Predictions of a model fitted to DFT for known or invented materials (not calculations).

Within ML-BEEF-vdW, on RPBE's structures, the (11-21) facet of Zr2Ge [P-62m] is found to have an adsorption energy of O by BEEF-vdW of -3.6 eV.

Within ML-r²SCAN, In3Co6Ge2B [P2/c] is found to have a predicted band gap of 0.0 eV.

The (121) facet of SrCoF4 [I41/a] was studied in ML-r2SCAN+U+rVV10, where its surface energy equals 0.7 J/m2.

Zn2P4O12·8H2O [P-1] was studied in ML-r²SCAN, where its formation energy equals -1.6 eV/atom.